Values estimated by a neural network for materials that may not exist (not calculations):

Mg2Mn3O8 (C2/m, no. 12)
functional: ML-r2SCAN+U
single-crystal elastic constant C33: 307 GPa

PdSb4Sr2Th3 (P-4m2, no. 115)
functional: ML-r2SCAN
single-crystal elastic constant C33: 111 GPa

Al5Ir9 (R32, no. 155)
functional: ML-r2SCAN
single-crystal elastic constant C33: 431 GPa

B2GaNb4P (P-6m2, no. 187)
functional: ML-r2SCAN
single-crystal elastic constant C33: 312 GPa

CMgSc2Si (P4/mmm, no. 123)
functional: ML-r2SCAN
single-crystal elastic constant C33: 240 GPa

Ag2TiTeO6 (R3)
functional: ML-r2SCAN
single-crystal elastic constant C33: 113 GPa

LaNbP (Pnma, no. 62)
functional: ML-r2SCAN
single-crystal elastic constant C33: 165 GPa

Ni3RhAl4 (P4/mmm)
functional: ML-r2SCAN
single-crystal elastic constant C33: 248 GPa